# ML estimates for known or invented materials (not first-principles results)

ML-r2SCAN run on Sr4Ti5Si4O22 [C2/m] finished: shear modulus = 68 GPa